Estimates for ideal, clean interfaces

Compound, Method, Remark, Work of separation [J/m²]
TbHg(110) (Pm-3m) on a GeSe(001) (Pnma) substrate, ML-predicted r2SCAN+rVV10, this method failed a lab check: work of separation, 1.76
Pd2Si(10-10) (P-62m) on a Ni2Si(101) (Pnma) substrate, ML-predicted r2SCAN+rVV10, -, 3.27
P4/mbm Nb3Si2(100) on Im-3m Nb(110), ML-predicted r2SCAN+rVV10, -, 4.09
HfTe5(010) (Cmcm) on a TaAs(103) (I4_1md) substrate, ML-predicted r2SCAN+rVV10, -, 0.42
CoPt(001) (P4/mmm) on a PbF4(001) (I4/mmm) substrate, ML-predicted r2SCAN+rVV10, this method failed a lab check: work of separation, 2.6
TaN(10-10) (P-6m2) on a FePt(101) (P4/mmm) substrate, ML-predicted r2SCAN+rVV10, -, 1.89
ZnF2(110) (P4_2/mnm) on a GeS(100) (Pnma) substrate, ML-predicted r2SCAN+rVV10, -, 0.4
Zr5Al3C(0001) (P6_3/mcm) on a BeTe(111)B (F-43m) substrate, ML-predicted r2SCAN+rVV10, this method failed a lab check: work of separation, 2.33